| Formula | Space group | Functional | Fermi-level spin polarization magnitude [%] |
|---|---|---|---|
| Mo3Ru2Ti6Zn | No. 123 | ML-DFT (PBEsol) | 4 |
| Mn2Sn2Sr | No. 139 | ML-DFT (r2SCAN) | 0 |
| ZrFe3Tc2Pt | Fm-3m | ML-DFT (r2SCAN) | 22 |
| CuSc8Se9 | No. 148 | ML-DFT (r2SCAN) | 3 |